Estimated by a model fitted to DFT

At the estimated r²SCAN+rVV10 level, cubic Mo3Ge(110) deposited on orthorhombic SrNbO3(100) shows a work of interfacial separation of 2.66 J/m2. According to estimated r²SCAN+rVV10, cubic Ba3SnO(110) deposited on antifluorite Rh2P(110) has a work of interfacial separation of 1.57 J/m2. According to estimated r²SCAN+rVV10, P42/n Zr3Si(100) on Fd-3m HfMo2(100) has a work of interfacial separation of 4.54 J/m2. According to estimated r²SCAN+rVV10, cubic YbHg(111) deposited on trigonal HfTe2(0001) has a work of interfacial separation of 1.16 J/m2. At the estimated r²SCAN+rVV10 level, cubic Sc3InN(100) deposited on cubic YP(100) shows a work of interfacial separation of 1.51 J/m2. At the estimated r²SCAN+rVV10 level, tetragonal TiSb2(112) deposited on rhombohedral PdCoO2(01-12) shows a work of interfacial separation of 1.92 J/m2. According to estimated r²SCAN+rVV10, rhombohedral GaF3(01-12) deposited on orthorhombic TlI(010) has a work of interfacial separation of 0.37 J/m2. According to estimated r²SCAN+rVV10, cubic TaN(100) deposited on orthorhombic CaBr2(110) (remark: this method failed a lab check: work of separation) has a work of interfacial separation of 0.45 J/m2. At the estimated r²SCAN+rVV10 level, CsCl-type ThTe(111) deposited on orthorhombic Li2PdO2(011) (remark: this method failed a lab check: work of separation) shows a work of interfacial separation of 2.39 J/m2. At the estimated r²SCAN+rVV10 level, Fm-3m Ca(110) on P21/c LaTaO4(100) (remark: this method failed a lab check: work of separation) shows a work of interfacial separation of 1.47 J/m2. At the estimated r²SCAN+rVV10 level, Pm-3m Cu3Au(100) on I-42m Zr3GeO8(001) (remark: this method failed a lab check: work of separation) shows a work of interfacial separation of 1.25 J/m2. According to estimated r²SCAN+rVV10, cubic BaNbO3(100) deposited on monoclinic CuAl(10-1) has a work of interfacial separation of 1.81 J/m2. According to estimated r²SCAN+rVV10, tetragonal MnAl(201) deposited on rock-salt TbAs(100) has a work of interfacial separation of 1.98 J/m2. According to estimated r²SCAN+rVV10, cubic YIr2(110) deposited on orthorhombic Ag2BaSnSe4(001) (remark: this method failed a lab check: work of separation) has a work of interfacial separation of 2.12 J/m2. At the estimated r²SCAN+rVV10 level, orthorhombic Co2Si(100) deposited on cubic LaRu2(110) shows a work of interfacial separation of 4.31 J/m2. According to estimated r²SCAN+rVV10, cubic YSe(100) deposited on tetragonal CuAu(101) has a work of interfacial separation of 1.8 J/m2. At the estimated r²SCAN+rVV10 level, orthorhombic ScGe(001) deposited on cubic K2Pt(110) (remark: this method failed a lab check: work of separation) shows a work of interfacial separation of 1.36 J/m2. At the estimated r²SCAN+rVV10 level, hcp Tl(0001) deposited on monoclinic Zn2V2O7(110) (remark: this method failed a lab check: work of separation) shows a work of interfacial separation of 0.55 J/m2. At the estimated r²SCAN+rVV10 level, P6/mmm YB2(10-11) on Pbcn W2C(111) shows a work of interfacial separation of 3.74 J/m2. According to estimated r²SCAN+rVV10, NaCl-type NaH(100) deposited on ferroelectric orthorhombic ZrO2(100) has a work of interfacial separation of 0.68 J/m2. According to estimated r²SCAN+rVV10, B2 HoMg(110) deposited on tetragonal TiAl(110) has a work of interfacial separation of 2.33 J/m2. According to estimated r²SCAN+rVV10, P4/mmm TaRu(111) on Pm-3m AuZn(110) has a work of interfacial separation of 3.58 J/m2. At the estimated r²SCAN+rVV10 level, L21 Co2MnGe(111) deposited on rhombohedral RbNdO2(10-14) (remark: this method failed a lab check: work of separation) shows a work of interfacial separation of 1.46 J/m2. According to estimated r²SCAN+rVV10, orthorhombic YGe(001) deposited on TaN(10-10) [P-62m] has a work of interfacial separation of 3.77 J/m2. At the estimated r²SCAN+rVV10 level, α-Ta(110) deposited on orthorhombic YGe3(001) shows a work of interfacial separation of 3.28 J/m2. At the estimated r²SCAN+rVV10 level, cubic PrB6(111) deposited on rhombohedral IrF3(0001) (remark: this method failed a lab check: work of separation) shows a work of interfacial separation of 2.92 J/m2. According to estimated r²SCAN+rVV10, cubic FeNi3(111) deposited on cubic BAs(110) (remark: this method failed a lab check: work of separation) has a work of interfacial separation of 2.66 J/m2. At the estimated r²SCAN+rVV10 level, tetragonal CoGa3(001) deposited on tetragonal SnO(001) (remark: this method failed a lab check: work of separation) shows a work of interfacial separation of 1.02 J/m2. At the estimated r²SCAN+rVV10 level, tetragonal MoO2(100) deposited on orthorhombic Cu3Sn(100) shows a work of interfacial separation of 1 J/m2. According to estimated r²SCAN+rVV10, cubic V3Sn(110) deposited on cubic PtAl(110) has a work of interfacial separation of 5.3 J/m2. According to estimated r²SCAN+rVV10, tetragonal Sn(101) deposited on hexagonal ZnO(0001)B (remark: this method failed a lab check: work of separation) has a work of interfacial separation of 1.56 J/m2. At the estimated r²SCAN+rVV10 level, R-3m KErTe2(0001) on Pnma ThSe2(001) shows a work of interfacial separation of 0.56 J/m2.